Values estimated by a neural network for possibly hypothetical materials:

We ran ML-r2SCAN on Ho2Se3 [Pnma] (at 300 K) and found that its median free path (heat carriers) is 16.1 nm.
We ran ML-r²SCAN+rVV10 on SrMg₂Bi₂ [P-3m1] (at a temperature of 300 K) and found that its median free path (heat carriers) is 49 nm.
When CsZnBe3F9 [P-6c2] (at 300 K) is calculated with ML-r2SCAN, the median free path (heat carriers) is 4.6 nm.
We ran ML-r2SCAN on ScAuO3 [P21/m] (at 300 K) and found that its median free path (heat carriers) is 51 nm.
We ran ML-r²SCAN+U on Fe₂SnS₄ [I4₁/a] (at a temperature of 300 K) and found that its median free path (heat carriers) is 35.1 nm.
When LiGa5Se8 [P-42m] (at 300 K) is calculated with ML-r²SCAN+rVV10, the median free path (heat carriers) is 62 nm.
When La₃AsN₂ [Pmmn] (at a temperature of 300 K) is calculated with ML-r2SCAN, the median free path (heat carriers) is 10.7 nm.
We ran ML-r²SCAN+U on Ba₂CoNbO₆ [Fm-3m] (at a temperature of 300 K) and found that its median free path (heat carriers) is 46 nm.
When Ra₂S₃ [P4/n] (at a temperature of 300 K) is calculated with ML-r²SCAN+rVV10, the median free path (heat carriers) is 19.9 nm.
When samarium pyrogermanate (Sm₂Ge₂O₇) [C2/c] (at a temperature of 300 K) is calculated with ML-r2SCAN, the median free path (heat carriers) is 30.6 nm.
We ran ML-r²SCAN+U on Ca₂Sn₃Ge₃Te₇S₇ [R-3] (at a temperature of 300 K) and found that its median free path (heat carriers) is 12.6 nm.
We ran ML-r2SCAN on Ba2Zr7Mn3CuS20 [Cmcm] (at 300 K) and found that its median free path (heat carriers) is 20.2 nm.
We ran ML-r2SCAN on Sr₃Y₃N₅ [Cm] (at a temperature of 300 K) and found that its median free path (heat carriers) is 32.6 nm.
When BaAgInP₂ [P-1] (at a temperature of 300 K) is calculated with ML-r²SCAN+rVV10, the median free path (heat carriers) is 24.7 nm.
When Sn₂PNO₉ [C2/c] (at a temperature of 300 K) is calculated with ML-r2SCAN, the median free path (heat carriers) is 13.0 nm.
We ran ML-r²SCAN+rVV10 on Cs₆AuH₅ [C2/m] (at a temperature of 300 K) and found that its median free path (heat carriers) is 10.7 nm.
We ran ML-r²SCAN+U on Nd2AlCrO6 [C2/m] (at 300 K) and found that its median free path (heat carriers) is 24.4 nm.
We ran ML-r²SCAN+rVV10 on Sr₄OI₆ [P6₃mc] (at a temperature of 300 K) and found that its median free path (heat carriers) is 14.8 nm.
We ran ML-r²SCAN+U on Fe₂ZrO₄ [I4₁/a] (at a temperature of 300 K) and found that its median free path (heat carriers) is 29.8 nm.
When Hf2(CN2)F6 [P42/mcm] (at 300 K) is calculated with ML-r2SCAN, the median free path (heat carriers) is 14.5 nm.
When Y₂FeGaO₆ [P2₁/c] (at a temperature of 300 K) is calculated with ML-r²SCAN+U, the median free path (heat carriers) is 48 nm.
We ran ML-r2SCAN on Bi₆TeO₁₂ [R-3] (at a temperature of 300 K) and found that its median free path (heat carriers) is 24.8 nm.
When MgGaSbS [R3m] (at 300 K) is calculated with ML-r²SCAN+rVV10, the median free path (heat carriers) is 104 nm.
We ran ML-r2SCAN on Nb7VNi4O24 [P321] (at 300 K) and found that its median free path (heat carriers) is 24.6 nm.